According to ML-r2SCAN+U, Mn2PbCaO6 in No. 26 has a formation energy from the elements of -2.13 eV per atom.